ML estimates for materials that may not exist:

amorphous SiO2/HfO2 with an oxide layer of 75% Dy and 25% Tb
functional: ML-r2SCAN meta-GGA
remark: a learned potential made the glass; this method failed a lab check; the HfO2 is largely crystalline
V_t shift: -0.394 V

AgPdCrF6 (space group P42nm)
functional: ML-r2SCAN+U
predicted band gap E_g: 0.61 eV

Y6ZrNiS2I12 (space group P-1)
functional: ML-HSE06 hybrid DFT
predicted band gap E_g: 0.87 eV

Au5P (space group C2/m), (111) surface
functional: ML-r2SCAN meta-GGA
surface energy γ: 0.64 J m⁻²

Zr5Sn7O24 (space group P2)
functional: ML-r2SCAN+rVV10
shear modulus G: 81 GPa

InSe monolayer/Ru(10-10) interface
functional: ML-r2SCAN+rVV10 with HSE06 band edges
remark: this method failed a lab check
electron injection barrier: 1.02 eV

(110)-oriented Ga2Fe3GeRu4C surface (space group Cmmm)
functional: ML-r2SCAN meta-GGA
surface energy γ: 1.96 J m⁻²

Na3Ta3Ga2Fe3Bi3O21 (space group Pmm2)
functional: ML-r2SCAN+U, with HSE06's ε∞
static relative permittivity: 44.8

orthorhombic AlInN2(100) [wurtzite (11-20)] on a NaCl-type LiH(100) substrate
functional: ML-r2SCAN+rVV10 with HSE06 band edges
VBO (AlInN2 − LiH): 0.85 eV

RbScTeSe (space group R3m), (10-17) surface
functional: ML-r2SCAN meta-GGA
surface energy γ: 0.32 J m⁻²

F solute in Mo at 550 K
functional: ML-r2SCAN meta-GGA
intergranular segregation free energy: -2.70 eV

CaGa4S7 (space group Pmn21), Pr_Ca
functional: ML-r2SCAN with HSE06 band edges
remark: further charges may be stable; 4f levels left out
acceptor ionization energy (-/0): 3.22 eV